EuPt4Al12 (Im-3) / ML-DFT-r2SCAN / lead of parallel spins over the best other order -3 meV per magnetic atom
Bi15 O64 Sc1 V16 (I-4m2) / ML-DFT-r2SCAN / mean sound speed 2.65 km/s
Cs3 H4 K1 S2 (C2/m) / ML-r2SCAN+rVV10 / estimated least direct gap 3.35 eV
Cu1 Ga2 Tm1 (Immm) / ML-DFT-r2SCAN / interband ε2 (1 eV) 30.1